Estimates, from a fitted model

For each compound: ML-estimated band gap [electronvolts]; ML-estimated room-temperature thermal conductivity [W/(m K)]; ML-estimated volume per atom [Å³]; ML-estimated tensile modulus [GPa]; ML-estimated heat of formation [eV/atom]
monoclinic In8S3.7Te11.3 (C2/c, monoclinic), 1.2, 0.70, 31.2, 34, -0.39
AgSbS3, 1.6, 0.64, 22.4, 35, -0.21
Sn0.6Hg0.4Br, 2.5, 0.44, 31.2, 23, -0.71
Cd2.82Be0.18P2, 0.9, 2.1, 22.4, 65, -0.22
RbBe2BCl2O3, 7.9, 3.1, 16.94, 61, -2.61
chalcopyrite magnesium germanium arsenide, 1.5, 8, 24.3, 71, -0.34
SrAl2Co2O7, 2.2, 3.6, 12.60, 130, -2.52
Zn0.9Ca0.1S, 3.5, 3.5, 20.4, 75, -1.14
BaGe2MnO6, 3.2, 2.4, 14.18, 100, -2.31
orthorhombic Rb2AgICl2 (Pnma, orthorhombic), 3.5, 0.32, 34.0, 19, -1.56
Fd-3m Hf2.99C0.01N4, 1.9, 5.3, 11.04, 320, -1.77
GePb2Se5, 1.1, 0.51, 27.2, 33, -0.38
Cs3Bi1.31Sb0.69Br9, 2.4, 0.24, 38.5, 18, -1.33
CsLaGeTe4, 1.4, 0.59, 38.6, 22, -1.02
P21/c Rb2NaYBr6, 5.2, 0.61, 34.8, 21, -2.12
Cd4Sb1.9Bi0.1I3, 1.8, 0.58, 33.7, 28, -0.41
Al1.1Sb0.9Te0.15, 1.6, 12, 28.7, 72, -0.29
KBaSb0.5Bi1.5S7, 1.8, 0.59, 26.9, 37, -0.82
PbIrO2Br, 1.8, 1.9, 17.97, 73, -0.94
Rb12CoPb3Br2Cl18, 3.3, 0.50, 33.6, 20, -1.85
Rb2.5Cs0.5As, 0.67, 0.48, 40.3, 15, -0.45
MnAg2SnS4, 1.9, 0.9, 23.4, 42, -0.51
I4/mmm K2CaTa2O7, 3.9, 2.2, 14.09, 160, -3.00
NaMgP, 1.9, 4.5, 21.4, 63, -0.77
RbPrBeTe3, 1.9, 1.0, 33.8, 33, -1.20
CrHg3(SeCl2)2, 1.8, 0.48, 25.6, 29, -0.77
Imma Ba2Ta2O7, 4.1, 1.7, 14.62, 170, -3.31
monoclinic Ca2LuSbO6 (P21/c, monoclinic), 4.2, 3.2, 12.81, 200, -3.05
Ba3O12Tc3Tl2, 1.9, 1.7, 17.89, 47, -2.09
Ca0.05Ba0.95GeV2O8, 2.9, 2.7, 14.43, 90, -2.52
Mg2P4Ge2B3As3, 1.5, 13, 17.82, 130, -0.27
Ba3S4, 2.6, 1.0, 29.4, 50, -2.06